Values estimated by a neural network (not calculations):

We ran ML-r2SCAN+rVV10 on La1 O6 Sb3 (space group No. 206) and found that its cohesion energy is 5.0 eV per atom. When Ge1 P3 Pd7 (space group No. 139) is calculated with ML-r²SCAN, the cohesion energy is 4.3 eV per atom. We ran ML-r²SCAN on In8 La2 Ni2 Pt3 (space group No. 216) and found that its cohesion energy is 4.2 eV per atom. When ordered Ba<sub>0.5</sub>Ca<sub>0.5</sub>Zn<sub>5</sub> (space group No. 47) is calculated with ML-r²SCAN, the cohesion energy is 1.7 eV per atom.